Calculated results with some random noise added

approximate HSE run on monoclinic hafnium oxide (P2_1/c), O interstitial adjacent to Zr replacing Hf finished: association energy for Zr_Hf^{0} + O_i^{2-} → (Zr_Hf-O_i)^{2-} (positive = bound) = -0.18 eV
approximate HSE run on wurtzite gallium nitride (P6_3mc), Ga vacancy adjacent to Mn replacing Ga finished: association energy for Mn_Ga^{0} + V_Ga^{0} → (Mn_Ga-V_Ga)^{0} (positive = bound) = 0.9 eV
approximate HSE run on α-alumina (R-3c), Zn replacing Al adjacent to Zn replacing Al finished: association energy for Zn_Al^{0} + Zn_Al^{+} → (Zn_Al-Zn_Al)^{+} (positive = bound) = 0.03 eV
approximate HSE run on 3C-SiC (F-43m), C on Si's site next to a vacancy of Si (remark: C_Si–v_Si(+1) can rearrange into a lower defect; C_Si–v_Si can rearrange into a lower defect; v_Si(+1) can rearrange into a lower defect; v_Si can rearrange into a lower defect) finished: association energy for C_Si^{0} + V_Si^{+} → (C_Si-V_Si)^{+} (positive = bound) = 0.6 eV
approximate HSE run on HfZrO4 (Pc), Si on Hf's site next to W on Hf's site, an ordered alloy finished: association energy for Si_Hf^{+} + W_Hf^{2+} → (Si_Hf-W_Hf)^{3+} (positive = bound) = 0.15 eV
approximate HSE run on baddeleyite (zirconia), O vacancy adjacent to Sc replacing Zr finished: association energy for Sc_Zr^{0} + V_O^{2+} → (Sc_Zr-V_O)^{2+} (positive = bound) = 0.87 eV
approximate HSE run on zinc-blende gallium arsenide (F-43m), Sn replacing Ga adjacent to Cu replacing Ga finished: association energy for Cu_Ga^{-} + Sn_Ga^{+} → (Cu_Ga-Sn_Ga)^{0} (positive = bound) = 0.44 eV
approximate HSE run on diamond cubic Si (Fd-3m), Zn on Si's site next to interstitial F finished: association energy for Zn_Si^{-} + F_i^{+} → (Zn_Si-F_i)^{0} (positive = bound) = 1.47 eV
approximate HSE run on beta-gallium oxide (C2/m), Zn replacing Ga adjacent to Hf replacing Ga finished: association energy for Fermi level at the host's own trapped hole's level (positive = bound) = -0.2 eV